Estimated by a model fitted to DFT

{"compound": "theta-Al2O3", "system": "complex of an extra, interstitial hydrogen atom and a nickel interstitial", "method": "ML-estimated HSE06", "remark": "shallow levels aren't counted", "+3/+2 level, VBM-referenced [eV]": 1.62}